ML-DFT (r2SCAN) gives amorphous Ti<sub>79</sub>Zr<sub>7</sub>B<sub>14</sub> (remark: a learned potential made the glass) a formation energy of -0.04 eV per atom.
ML-r²SCAN+rVV10 predicts that amorphous In<sub>6</sub>Y<sub>6</sub>Ge<sub>42</sub>Se<sub>46</sub> (remark: a learned potential made the glass) has a formation energy of -0.30 eV per atom.
ML-DFT (r2SCAN) gives amorphous Pd76Al15Zr9 (remark: a learned potential made the glass) a formation energy of -0.58 eV per atom.
ML-r²SCAN+rVV10 gives amorphous B58Si42 oxide (remark: a learned potential made the glass) a formation energy of -2.72 eV per atom.